The numbers that follow are not calculations or measurements: all are machine-learned estimates of what the specified method would give. Some random noise has been added.

If you need the neutral complex binding energy for a single Sb atom replacing O adjacent to the W_i defect in GeO2 (P42/mnm), ML-predicted HSE06 gives 0.92 eV.
As for the first-neighbour pair formed by a single B interstitial and Se substituting for O in rhombohedral LaAlO3 (remark: all defects neutral), the defect-pair binding energy with ML-predicted HSE06 comes out at 0.36 eV.
For the neutral-pair binding energy (positive when the pair is more stable than its separate neutral parts) for a single Se vacancy and one Cr atom adsorbed on the sheet in adjacent positions in the monolayer WSe2 lattice, the ML-predicted HSE06 value is about 2.2 eV.
Evaluating the pair stabilization energy (energy saved by combining two neutral defects into a neutral complex) for a pair of adjacent defects in rutile TiO2 comprising the Bi_O substitutional defect and an interstitial S atom with ML-predicted HSE06 gives about 1.3 eV.
Turning to monolayer MoSe2 with an extra Ti atom on the monolayer sitting right next to the Se vacancy, the ML-predicted HSE06 pair binding energy (energy of the isolated neutral defects minus that of the neutral pair) amounts to about 3.0 eV.
Density functional theory with ML-predicted HSE06 puts the neutral binding energy (referenced to the two isolated neutral defects, positive if pairing is favoured) for Se substituting for O and the Sr-on-La substitution side by side in La2O3 (P-3m1) at 1.0 eV.
Within ML-predicted HSE06, the defect-pair binding energy (all species neutral, positive for attraction) for Mg at a site normally held by C as a nearest neighbour of interstitial Ru in diamond comes to 8.2 eV.
